Surrogate-model predictions

[ML-predicted HSE06] HfSiO4 (space group I41/amd), K on Hf's site next to a vacancy of O (remark: shallow levels aren't counted): ε(+1/-1) − E_V = 1.31 eV
[surrogate HSE06] α-Al2O3, Be_Al-S_O pair (remark: shallow levels aren't counted): position of the +1/0 level above the VBM = 2.25 eV
[estimated r2SCAN] MoS2 (space group P63/mmc), Sb interstitial, q = +1, bulk 2H: migration barrier = 1.04 eV
[ML-estimated HSE06] InGaZnO4 (space group P2/m), fluorine in place of one oxygen atom paired with hafnium at a zinc site, an ordered alloy: energy released by the reaction F_O(+1) + Hf_Zn(+2) → F_O–Hf_Zn(+3) = -0.69 eV
[ML-predicted HSE06] bulk 2H-WS2, Sc on W's site next to interstitial H: binding energy (positive if they attract) (Sc_W(-1) + H_i(+1) → Sc_W–H_i(0)) = 1.06 eV
[ML-predicted HSE06] HfZrO4 (space group Pc), La_Zr substitution paired with P substituting for Zr, an ordered alloy (remark: shallow levels aren't counted): transition level for +2/+1 relative to the VBM = 0.38 eV
[ML-HSE06] wurtzite AlN, nearest-neighbor pair of a missing Al atom and substitutional Sn on the Al sublattice: binding energy (Fermi level at mid-gap) = 1.81 eV
[ML-HSE06] wurtzite GaN, 1NN complex of an extra Ga atom between lattice sites with a single Be interstitial: binding energy (positive if they attract) (Be_i(+2) + Ga_i(+1) + 2 e⁻ → Be_i–Ga_i(+1)) = 0.7 eV
[ML-estimated HSE06] tetragonal SrTiO3, C_O-Mg_Sr pair: pair binding energy at total charge -2 = 0.15 eV
[estimated HSE06] 3C-SiC (space group F-43m), C_Si-Cr_C complex: energy gain upon C_Si(0) + Cr_C(+1) → C_Si–Cr_C(+1) = 2.04 eV
[ML-predicted HSE06] cubic diamond (C), Ag_C-B_C complex: complex binding energy for total charge 0 = 2.43 eV
[surrogate r2SCAN] MgO, vacancy-mediated Te_O (V_O partner) with charge +2, rock-salt: rate-limiting migration barrier = 3.39 eV
[ML-estimated HSE06] baddeleyite-type HfO2, Ni on the Hf site next to a C_i interstitial: binding energy (positive if they attract) (Fermi level at the conduction band's bottom) = -0.59 eV
[surrogate HSE06] diamond cubic Si (space group Fd-3m), Mn at an interstitial site with the Co_i defect as its nearest neighbour (remark: shallow levels aren't counted): ε(+1/0) − E_V = 0.81 eV
[estimated HSE06] zinc-blende ZnSe (space group F-43m), substitutional gallium on the zinc sublattice paired with hafnium substituting for zinc (remark: shallow levels aren't counted): +3/+1 ionization level above the VBM = 1.61 eV
[surrogate HSE06] β-Ga2O3, Y_Ga substitutional defect directly beside substitutional N on the O site (remark: shallow levels aren't counted): energy of the +2/+1 transition above the valence band top = 1.1 eV
[surrogate HSE06] germanium, nearest-neighbour configuration of an interstitial Co atom and B substituting for Ge: stabilization energy of the pair in B_Ge(-1) + Co_i(+1) → B_Ge–Co_i(0) = 0.39 eV
[ML-estimated HSE06] bixbyite In2O3, Mg in place of one In atom paired with a Na atom at an interstitial site: binding energy (positive if they attract) (Mg_In(0) + Na_i(+1) → Mg_In–Na_i(+1)) = 0.26 eV
[ML-estimated r2SCAN] CaF2, interstitially diffusing As in the -1 charge state, fluorite-type: activation energy for migration = 0.72 eV
[ML-HSE06] cubic BAs (space group F-43m), Ca replacing a B atom next to Y substituting for B: binding energy (Fermi level at the valence band's top) = 0.53 eV
[ML-predicted HSE06] h-BN, In at a B site next to a V_B vacancy (remark: shallow levels aren't counted): transition level above valence band (0/-1) = 2.42 eV
[ML-predicted HSE06] β-Si3N4, first-neighbour pair formed by the Si vacancy and Hf at a site normally held by Si: binding energy with pair and constituents neutral = 1.34 eV
[ML-estimated HSE06] CuAu-type InGaAs2, 1NN complex of a single Si atom replacing As with substitutional Mo on the Ga site, an ordered alloy: E_B (neutral) = 0.98 eV
[surrogate HSE06] cubic Sc2O3 (space group Ia-3), titanium substituting for scandium paired with a missing oxygen atom: binding energy of the 0 complex = 0.28 eV
[ML-estimated HSE06] A-type La2O3, nearest-neighbour configuration of an extra H atom between lattice sites and the P-on-O substitution (remark: shallow levels aren't counted): +6/+4 level relative to the VBM = 1.93 eV
[surrogate r2SCAN] quartz-type GeO2, H_int in the -1 charge state: diffusion barrier = 0.6 eV
[ML-estimated HSE06] Si2N2O (space group Cmc21), N substituting for O in the first coordination shell of the Cl_O substitutional defect: reaction energy gain for Cl_O(+1) + N_O(-1) → Cl_O–N_O(0) = 0.66 eV
[surrogate HSE06] rhombohedral LaAlO3, 1NN complex of substitutional Mn on the Al site with the Li interstitial: binding energy, neutral complex from neutral partners = 3.02 eV
[ML-HSE06] zinc-blende ZnTe, interstitial Sb atom in charge state -1: activation energy for migration = 0.69 eV
[estimated HSE06] low quartz (SiO2), substitutional Sn on the Si site adjacent to the N_i defect (remark: shallow levels aren't counted): (+2/+1) level measured from the valence band maximum = 0.79 eV
[surrogate HSE06] bixbyite Y2O3, 1NN complex of one W atom in place of a host Y atom with Sn occupying one Y site (remark: shallow levels aren't counted): CBM-referenced depth of ε(+2/0) = 2.04 eV
[ML-predicted HSE06] wurtzite BeO, B in place of one Be atom paired with interstitial K (remark: shallow levels aren't counted): transition level below conduction band (-2/-3) = 1.16 eV